Rough figures, taken from calculations and perturbed at random.

The table lists the approximate DFT (r2SCAN) formation energy of a vacancy for migration of the Ga_Ag–v_Ag pair in fcc Ag as about 0.65 eV.
The table lists the approximate DFT (r2SCAN) formation energy of a vacancy for Zn migration by the vacancy mechanism in Au (Fm-3m, fcc, on Au's site, paired with a vacancy of Au) as 0.59 eV.
System: Al migration by the vacancy mechanism in Rh (Fm-3m, fcc, on Rh's site, paired with a vacancy of Rh); functional: approximate DFT (r2SCAN); formation energy of a vacancy: about 2.45 eV.
The entry for Au migration by the vacancy mechanism in Ti (P63/mmc, hcp, on Ti's site, paired with a vacancy of Ti) records the approximate DFT (r2SCAN) formation energy of a vacancy as 2.6 eV.
